ScInHfS5 (space group P63mc), (0001) surface by ML-r2SCAN meta-GGA => IP 6.76 eV
Li3AsO4 (space group Pmn21) by ML-r2SCAN meta-GGA => lattice contribution to the thermal conductivity at room temperature (directional average, single isotope per element, r2SCAN + BTE) 16.7 W m⁻¹ K⁻¹